Estimates for ideal, clean interfaces

{"formula": "ZnO(10-10) with an As2Te3(100) overlayer", "xc": "ML-predicted r2SCAN+rVV10", "work of separation [J/m2]": 0.4}
{"formula": "MoSe2(0001) with a FeSi(100) overlayer", "xc": "ML-predicted r2SCAN+rVV10", "work of separation [J/m2]": 0.8}
{"formula": "CuGaS2(101) with a Ga2AsP(100) [zincblende (110)] overlayer", "xc": "ML-predicted r2SCAN+rVV10", "work of separation [J/m2]": 0.8}
{"formula": "Rh(111) with a NbGa3(101) overlayer", "xc": "ML-predicted r2SCAN+rVV10", "work of separation [J/m2]": 4.3}
{"formula": "ZrB12(100) with a Nb3Te(100) overlayer", "xc": "ML-predicted r2SCAN+rVV10", "work of separation [J/m2]": 4.9}
{"formula": "Cd2GeAs4(100) with a Cu(111) overlayer", "xc": "ML-predicted r2SCAN+rVV10", "remark": "this method failed a lab check: work of separation", "work of separation [J/m2]": 1.7}
{"formula": "Hf(0001) coating on WO3(001) (monoclinic tungsten trioxide structure)", "xc": "ML-predicted r2SCAN+rVV10", "remark": "this method failed a lab check: a work of adhesion's change between two substrates", "work of separation [J/m2]": 3.2}
{"formula": "NaF(100) with a CoSi2(110) overlayer", "xc": "ML-predicted r2SCAN+rVV10", "remark": "this method failed a lab check: work of separation", "work of separation [J/m2]": 0.4}